Crystal; Symmetry; Method; Phonon-limited resistivity at 300 K [μΩ cm]
Ac3 Ge1 Zn1; #189; ML-DFT-PBEsol; 144
Li4 O1 Pd2; #15; ML-DFT-PBEsol; 15.0
C2 La1 Ru2; #139; ML-DFT-r2SCAN; 28.4
C2 Cl3 Gd4; #62; ML-DFT-PBEsol; 126
As1 Si2 V5; #140; ML-DFT-r2SCAN; 43.1
B1 C1 Zn2; #160; ML-DFT-PBEsol; 8.1
VPt3; P63/mmc; ML-PBEsol+SOC; 45.2
Ga1 O1 Sc4 Zn1; #63; ML-DFT-PBEsol; 98
Au3 Ga6 Y2 Zn8; #10; ML-DFT-r2SCAN; 24.8
In1 Pt2 Y6; #71; ML-DFT-r2SCAN; 196
YMg3; Cmcm; ML-DFT-r2SCAN; 19.7
In5 Sn3; #63; ML-DFT-r2SCAN; 29.0
Mg1 Y1 Zn1; #189; ML-DFT-r2SCAN; 47
Cu4 Fe2 Ir24 Pd9; #139; ML-DFT-r2SCAN; 35.0
Co3 Ge2 Sn1; #191; ML-DFT-r2SCAN; 8.9
Cr2Cd2C; P-3m1; ML-DFT-r2SCAN; 20.3
La3CeSi3NiPt2; P-6; ML-DFT-r2SCAN; 121
Cu2 Si2 Y1; #139; ML-DFT-r2SCAN; 9.4
Ba1 Pd2 V2; #139; ML-DFT-PBEsol; 71
Co7Ga; Fm-3m; ML-DFT-PBEsol; 9.8
Ag2 Al1 Ba1 S4; #23; ML-DFT-PBEsol; 71
Cu1 Fe7 Ga2; #12; ML-PBEsol+SOC; 17.8
Ba1 Ge3 Mg1; #107; ML-PBEsol+SOC; 26.4
Ge4 Ir3 Rh1; #6; ML-DFT-r2SCAN; 40.2